Hf2YIrAu2Ga3 (Amm2)
functional: ML-DFT-r2SCAN
Im ε_inter at ħω = 1.5 eV: 22.7

tetragonal Mg2ZrTa3Ni8B8 (P4/mbm)
functional: ML-DFT-r2SCAN
Im ε_inter at ħω = 1.5 eV: 26.1